Estimates, from a fitted model

Columns: ML-estimated bulk modulus B [GPa]; ML-estimated Debye temperature [K]
SrCoGe₃ is 76 310
MgPdO3 (R-3) is 170 531
SrMnSeO6 is 110 452
Fe₃P₀.₅₄S₀.₄₆ is 150 375
SrBe₂Si₂O₇ is 120 654
TiSb₁.₉₄Al₀.₀₆ is 90 316
BaFe₂Ga₉ is 73 303
BaZn₅P₂Os₆ is 160 286